Estimated by a model fitted to DFT

According to surrogate r²SCAN+rVV10, P4/mmm FePd(101) on R-3m Sr3P2O8(0001) (remark: this method failed a lab check: work of separation) has a W_sep of 0.71 J/m2.
According to surrogate r²SCAN+rVV10, P6_3/mmc Be (0001) with a Cmc2_1 MoP2 (010) overlayer has a W_sep of 1.73 J/m2.
According to surrogate r²SCAN+rVV10, Pnma MoO3 (100) with an I-42d CuAlSe2 (110) overlayer has a W_sep of 0.64 J/m2.
At the surrogate r²SCAN+rVV10 level, P63mc MoN(10-10) on Pnma PbBi2S4(001) (remark: this method failed a lab check: work of separation) shows a W_sep of 1.5 J/m2.
According to surrogate r²SCAN+rVV10, R-3m KSmS2 (10-14) with a Pm-3m Ti3AlN (110) overlayer (remark: this method failed a lab check: work of separation) has a W_sep of 1.79 J/m2.
At the surrogate r²SCAN+rVV10 level, Immm Nb3B4 (001) with a Pm-3m NdHg (111) overlayer shows a W_sep of 2.81 J/m2.
According to surrogate r²SCAN+rVV10, Ama2 Sr2GeSe4 (010) with a Fm-3m CoSi2 (110) overlayer (remark: this method failed a lab check: work of separation) has a W_sep of 0.96 J/m2.
At the surrogate r²SCAN+rVV10 level, Im-3 IrAs3 (110) with an Im-3m W (110) overlayer (remark: this method failed a lab check: work of separation) shows a W_sep of 3.29 J/m2.
At the surrogate r²SCAN+rVV10 level, Cmcm Sr3Sn2O7 (100) with a Pnma Li3PO4 (101) overlayer shows a W_sep of 0.96 J/m2.
According to surrogate r²SCAN+rVV10, Pm-3m Pd3Sn(110) on P41212 SiO2(100) (remark: this method failed a lab check: work of separation) has a W_sep of 1.93 J/m2.
At the surrogate r²SCAN+rVV10 level, Pnma TiSi(001) on R-3m RbLuS2(10-14) (remark: this method failed a lab check: work of separation) shows a W_sep of 0.72 J/m2.
At the surrogate r²SCAN+rVV10 level, Pm-3m ThRh3(111) on Pm-3m CuAu3(111) shows a W_sep of 3.19 J/m2.
At the surrogate r²SCAN+rVV10 level, P4_2/mnm MnF2 (110) with a Fm-3m Pd (111) overlayer (remark: this method failed a lab check: work of separation) shows a W_sep of 0.75 J/m2.
At the surrogate r²SCAN+rVV10 level, Fm-3m K2O (110) with a F-43m DyNiSb (110) overlayer shows a W_sep of 1.82 J/m2.
According to surrogate r²SCAN+rVV10, Pm-3m CuAu3(100) on Pm-3m YMg(110) has a W_sep of 3.09 J/m2.
According to surrogate r²SCAN+rVV10, P-6m2 LiPd (10-10) with a Fd-3m ZrMo2 (100) overlayer has a W_sep of 3.59 J/m2.